Machine-learning estimates, not calculations

Formula & Functional & Remark & Interfacial work of separation [J m-2] \\
\hline
film of tetragonal TiAl(101) on fcc Rh(111) & ML-estimated r²SCAN+rVV10 & - & 5.37 \\
film of hexagonal Re(10-10) on β′-TaRu(111) & ML-estimated r²SCAN+rVV10 & - & 4.75 \\
Pd(001) on Pd2Si(0001) (Fe2P structure) & ML-estimated r²SCAN+rVV10 & this method has passed no lab check, and failed one on pairs that react & 3.38 \\
film of cubic ZrMo2(111) on cubic Ca(100) & ML-estimated r²SCAN+rVV10 & - & 2.25 \\
film of orthorhombic KO(110) on orthorhombic LiC(112) & ML-estimated r²SCAN+rVV10 & - & 0.7 \\
I41md NbP(001) on I41/amd Sn(100) & ML-estimated r²SCAN+rVV10 & - & 3.01 \\
film of delafossite PtCoO2(0001) on orthorhombic TiSi(210) & ML-estimated r²SCAN+rVV10 & - & 5.66 \\
film of cubic Fe(110) on rhombohedral RbHoSe2(10-14) & ML-estimated r²SCAN+rVV10 & this method failed a lab check: work of separation & 1.3 \\
film of CrB-type NiB(111) on tetragonal Y2BiO2(101) & ML-estimated r²SCAN+rVV10 & - & 1.55 \\
film of tetragonal Sn(110) on rock-salt MgO(100) & ML-estimated r²SCAN+rVV10 & this method failed a lab check: work of separation & 0.41 \\
F-43m GaAs(100) on R-3m SrCeN2(10-14) & ML-estimated r²SCAN+rVV10 & - & 1.26 \\
film of orthorhombic PdSi(101) on trigonal CaMg2Sb2(0001) & ML-estimated r²SCAN+rVV10 & this method failed a lab check: work of separation & 1.49 \\
film of tetragonal TaO2(100) on rhombohedral RbTbSe2(10-14) & ML-estimated r²SCAN+rVV10 & this method failed a lab check: work of separation & 0.61 \\
Pnma Ni2Si(101) on P63/mmc AuSn(0001) & ML-estimated r²SCAN+rVV10 & - & 2.54 \\
film of β′-TaRu(110) on tetragonal Sn(110) & ML-estimated r²SCAN+rVV10 & - & 2.99 \\
film of orthorhombic PtSi(100) on monoclinic Al2O3(100) & ML-estimated r²SCAN+rVV10 & this method failed a lab check: work of separation & 0.61 \\